Predictions of a model fitted to DFT for real and hypothetical materials

Within ML-r2SCAN, a neutral yttrium monovacancy in YGaO3 [Pbcm] (yttrium-rich environment) is found to have a formation energy E_f of 14.48 eV.